At the ML-r2SCAN and r2SCAN+rVV10 level, C2H6N4O4PCs (Fdd2) shows a static dielectric constant ε0 of 5.14.

According to ML-r2SCAN, melt-quenched amorphous Ta0.5Si0.44Sc0.06O2.22 (remark: a learned potential made the glass) has a formation energy of -2.97 eV atom⁻¹.

At the ML-PBEsol level, the (310) surface of Re3As7 (Im-3m) shows a vacuum work function of 4.78 eV.

According to ML-r2SCAN, the Hf2Ta2C2AsP(11-20) surface (P3m1) has an E_surf of 2.26 J/m^2.

According to ML-r2SCAN+rVV10, the Mo (110)/ruthenium diboride-type OsB2 (110) interface (remark: this method failed a lab check) has a separation work of 5.01 J/m^2.

At the ML-GW (G₀W₀@r2SCAN) level, Ba3Mg2Zn2HgS8 (P21) shows a predicted energy gap of 3.62 eV.

According to ML-r2SCAN, the La3AlTa12O36(100) surface (Cm) has an E_surf of 1.11 J/m^2.

At the ML-r2SCAN+rVV10 level, melt-quenched amorphous B0.74Al0.16Sr0.1O1.45 (remark: a learned potential made the glass) shows an elastic modulus of 46.8 GPa.

According to ML-r2SCAN with HSE06 band edges, a Zr_Y center in SrY2TiO6 (R3) (remark: further charges may be stable) has a trap level Et − Ev (+1/0) of 4.03 eV.

According to ML-r2SCAN, Sr2Ca4Zn9As6O6 (I4/mmm) has an optical permittivity ε_opt of 8.1.

According to ML-r2SCAN, Li2Mg2Ge5O13 (P-1) (temperature: 300) has a direction-averaged phonon thermal conductivity of the isotopically pure crystal at 300 K from the Boltzmann transport equation with r2SCAN of 1.79 W m⁻¹ K⁻¹.

According to ML-r2SCAN+rVV10, Pm-3m YZn(111) on P21/c La2Si2O7(001) (remark: this method failed a lab check) has an ideal work of separation (W_sep) of 1.57 J/m^2.